Surrogate-model predictions for possibly hypothetical materials (not calculations).

We ran ML-r²SCAN on a (11$\bar{2}$) slab of Ba$_2$SiSb$_6$ [C2/c] and found that its VBM depth below vacuum is 3.98 eV.
When a (20$\bar{1}$) slab of NiPd$_2$Sb$_4$ [C2/m] is calculated with ML-r²SCAN, the work function Φ is 4.61 eV.